Machine-learning estimates, not calculations

1. Si, interstitial aluminum diffusion, q=0: ML-predicted DFT-r2SCAN migration barrier 1.33 eV